Properties predicted by machine learning for possibly hypothetical materials (not calculations)

amorphous Al56B29Si15 oxynitride with 61% N / ML-r2SCAN+rVV10 (remark: a learned potential made the glass) / E_form: -1.84 eV/atom
amorphous Ga0.2Te0.37S0.43 / ML-r2SCAN+rVV10 (remark: a learned potential made the glass) / E_form: -0.30 eV/atom
amorphous SiAlOxNy (Si:Al = 67:33, O:N = 72:28) / ML-r2SCAN+rVV10 (remark: a learned potential made the glass) / E_form: -2.42 eV/atom
amorphous Fe69B14P17 / ML-DFT-r2SCAN (remark: a learned potential made the glass) / E_form: -0.09 eV/atom
amorphous Ge0.03Si0.15Te0.82 / ML-r2SCAN+rVV10 (remark: a learned potential made the glass) / E_form: 0.07 eV/atom
amorphous La0.5C0.18H0.32 (1.954 g/cm3) / ML-r2SCAN+rVV10 (remark: a learned potential made the glass) / E_form: -0.41 eV/atom
amorphous Ta0.88Si0.08Zr0.04O2.44 / ML-r2SCAN+rVV10 (remark: a learned potential made the glass) / E_form: -3.04 eV/atom
amorphous Ge0.24B0.53N0.23 (1.859 g/cm3) / ML-r2SCAN+rVV10 (remark: a learned potential made the glass) / E_form: -0.06 eV/atom
amorphous Al0.85Si0.15O1.575 / ML-r2SCAN+rVV10 (remark: a learned potential made the glass) / E_form: -3.17 eV/atom
amorphous Si86Ni14 oxynitride with 50% N / ML-r2SCAN+rVV10 (remark: a learned potential made the glass) / E_form: -1.82 eV/atom
amorphous In0.43Zn0.31Ga0.26O1.34 / ML-r2SCAN+rVV10 (remark: a learned potential made the glass) / E_form: -1.78 eV/atom
amorphous Bi72Nb16Ta8Ti4 oxide / ML-r2SCAN+rVV10 (remark: a learned potential made the glass) / E_form: -1.90 eV/atom